Estimated by a model fitted to DFT

compound  space group  system  theory  remark  result
cubic diamond (C)  -  Liᵢ-O_C complex  estimated HSE06  shallow levels aren't counted  transition level above valence band (+2/+1) 0.21 eV
CaF₂  No. 225  diffusion of interstitial Si, fluorite-type, neutral charge state  ML-predicted r2SCAN  -  migration barrier 1.01 eV
Y₃Al₅O₁₂  No. 230  diffusion of interstitial Ta, garnet, 5+ charge state  estimated r2SCAN  -  migration barrier 1.81 eV
4H-SiC  No. 186  Mg_Si-Cd_Si complex  ML-predicted HSE06  -  binding energy (positive if they attract) (Cd_Si(0) + Mg_Si(+1) → Cd_Si–Mg_Si(+1)) 0.19 eV